Estimates, from a fitted model

Columns: ML-estimated lattice constant a [Å]; ML-estimated formation enthalpy [eV/atom]; ML-estimated thermal conductivity [W/(m K)]; ML-estimated highest phonon frequency [cm-1]
Ba₄La₄Zn₃PtO₁₅ [No. 186] | 10.11, -2.82, 1.37, 660
Rb₂ZnPdC₆N₆ [No. 225] | 10.40, -0.10, 1.77, 2169
Na₂MoF₆ [No. 136] | 5.628, -2.87, 2.59, 608
Pr₂Al₄Ge₂Co [No. 139] | 4.248, -0.70, 17.2, 351
Cu₀.₉₄Ag₀.₀₀₁I₁.₀₅₉ [No. 216] | 6.191, -0.35, 1.35, 137
Tm2As7Pt12 [P-6] | 9.09, -0.62, 5.2, 251
Tl₂PdI₆ [No. 225] | 9.54, -0.41, 0.54, 192
Zr₁.₉₄Ti₀.₀₆N [No. 136] | 6.056, -1.39, 21.2, 538
Y26Ru8In9 [P4/mbm] | 11.39, -0.50, 1.25, 209
BaLuMgCuO₅ [No. 99] | 4.364, -2.67, 2.86, 714
Bi₃Ca₄KO [No. 140] | 7.49, -1.37, 2.28, 350
ordered Zn₀.₅Cd₀.₅O₂Si₂N₂ [No. 82] | 7.29, -1.81, 6.0, 1066
Mg₃Ga [No. 223] | 6.66, -0.12, 53, 287
Cu₀.₀₅Hf₀.₈Ti₀.₂S₂ [No. 164] | 3.995, -1.67, 3.12, 367
Cs2.7Li0.3GaF6 [I41/a] | 9.92, -3.07, 0.81, 565
In0.9Fe0.1Sb [F-43m] | 8.68, -0.12, 2.64, 184
Dy₃Sc₇B₂ [No. 194] | 5.703, -0.28, 5.4, 431
LaNi₁.₇P₁.₉As₀.₁ [No. 139] | 3.987, -1.06, 12.1, 333
Ba1.9Sr1.1P2O8 [R-3m] | 5.646, -3.26, 2.20, 1064
VPd [No. 221] | 2.809, -0.20, 34.6, 243
Pr₇Ni₅.₆Ge₂.₄In₆ [No. 175] | 8.65, -0.59, 8.9, 216
Li₃Co₂Ge₃ [No. 134] | 5.089, -0.33, 24.3, 462
CeNi₂B₂Si [No. 139] | 4.009, -0.64, 21.6, 676
Ca₅Tl₅Sn [No. 187] | 6.31, -0.49, 15.9, 173
CaAgSi [P63mc] | 6.43, -0.41, 12.8, 310
Pr₃MoS₆Br₃ [No. 176] | 10.68, -1.80, 0.85, 430
BeSb₂Sn [No. 122] | 6.101, -0.01, 8.3, 500
K₃Li₃Nb₈P₅O₃₅ [No. 155] | 8.45, -2.73, 1.78, 1194
Ca₄Sb₂S [No. 122] | 7.20, -1.48, 1.39, 298
AlB2-type gadolinium diboride | 3.367, -0.66, 30.5, 646
ReBi0.88Sb1.12O4 [R-3m] | 7.64, -1.41, 1.96, 733
PrSn₂Ag₂ [No. 139] | 4.504, -0.45, 26.4, 200